# Approximate values from a learned model for known or invented materials (not first-principles results)

At the ML-DFT-r2SCAN level, Ca9 Mg9 Mn2 Ni9 Sn2 in C2/m, no. 12 shows a reflectance (650 nm) of 61.0 %.

According to ML-DFT-r2SCAN, Mg8 Si1 in I4/mmm, no. 139 has a reflectance (650 nm) of 83.8 %.

According to ML-DFT-r2SCAN, B2 Ir2 O1 Sc1 in Cmmm, no. 65 has a reflectance (650 nm) of 41.0 %.

At the ML-DFT-r2SCAN level, Al1 Cu1 Yb1 in P6̄2m, no. 189 shows a reflectance (650 nm) of 60.2 %.

According to ML-DFT-r2SCAN, O1 Rh1 Sc3 in Cmcm, no. 63 has a reflectance (650 nm) of 50.2 %.

According to ML-DFT-r2SCAN, Sc3TiVCo2Mo14 in P21/m has a reflectance (650 nm) of 62.7 %.

According to ML-DFT-r2SCAN, Au1 Cu3 Hf2 in P4mm, no. 99 has a reflectance (650 nm) of 49.7 %.

At the ML-DFT-r2SCAN level, Ba2Au4Zn3Al in P-4m2 shows a reflectance (650 nm) of 66.9 %.

At the ML-DFT-r2SCAN level, Ca3Be3Zn8Ni3Ag3 in Cmmm shows a reflectance (650 nm) of 67.8 %.

At the ML-r2SCAN+rVV10 level, Pt1 Te5 Y6 in C2/m, no. 12 shows a reflectance (650 nm) of 27.7 %.

According to ML-DFT-r2SCAN, Ca2LaPt in Pnma has a reflectance (650 nm) of 61.2 %.

According to ML-DFT-r2SCAN, La5 Sr1 in P4/mmm, no. 123 has a reflectance (650 nm) of 65.7 %.

At the ML-DFT-r2SCAN level, Au8 F1 Si2 in C2/m, no. 12 shows a reflectance (650 nm) of 66.3 %.

According to ML-DFT-r2SCAN, As2 Cr1 Ni1 in P3̄m1, no. 164 has a reflectance (650 nm) of 55.8 %.

At the ML-DFT-r2SCAN level, Co2 Fe4 Ga17 Ta3 V12 in P1, no. 1 shows a reflectance (650 nm) of 55.3 %.

At the ML-DFT-r2SCAN level, La1 Pd2 Ru2 in I4/mmm, no. 139 shows a reflectance (650 nm) of 60.7 %.

According to ML-DFT-r2SCAN, Nb5WMn4 in P4/mmm has a reflectance (650 nm) of 62.6 %.

According to ML-DFT-r2SCAN, La1 Mo2 Ni3 Si1 in P3̄1m, no. 162 has a reflectance (650 nm) of 58.3 %.

At the ML-DFT-r2SCAN level, Bi2 C1 Ca2 Sc2 in I4/mmm, no. 139 shows a reflectance (650 nm) of 38.6 %.

According to ML-DFT-r2SCAN, Ag2NiAu in I4/mmm has a reflectance (650 nm) of 64.0 %.

According to ML-DFT-r2SCAN, La2 N1 S1 in P6₃/mmc, no. 194 has a reflectance (650 nm) of 17.9 %.

At the ML-DFT-r2SCAN level, Y4InPd in Cmmm shows a reflectance (650 nm) of 53.1 %.

At the ML-DFT-r2SCAN level, VRhP in Pnma shows a reflectance (650 nm) of 55.1 %.

According to ML-DFT-r2SCAN, MgMoCo in Fddd has a reflectance (650 nm) of 58.8 %.

At the ML-DFT-r2SCAN level, BaIrGa2Si in Imm2 shows a reflectance (650 nm) of 55.8 %.

At the ML-DFT-r2SCAN level, Ga1 I1 N2 Sc4 in R3̄m, no. 166 shows a reflectance (650 nm) of 45.3 %.

According to ML-DFT-r2SCAN, Ba1 Ca2 In4 Mg1 in R3̄m, no. 166 has a reflectance (650 nm) of 66.7 %.

At the ML-DFT-r2SCAN level, Au1 Pt5 Zr1 in P4/mmm, no. 123 shows a reflectance (650 nm) of 56.6 %.

According to ML-DFT-r2SCAN, Mg35P in P-6m2 has a reflectance (650 nm) of 87.7 %.

At the ML-r2SCAN+rVV10 level, Bi7 Pt1 Rh3 Sr1 in Pnma, no. 62 shows a reflectance (650 nm) of 55.9 %.

According to ML-DFT-r2SCAN, Si3 Th1 Ti1 in P6₃/mmc, no. 194 has a reflectance (650 nm) of 51.2 %.

At the ML-DFT-r2SCAN level, Co2 Si7 Th3 in Cmmm, no. 65 shows a reflectance (650 nm) of 56.2 %.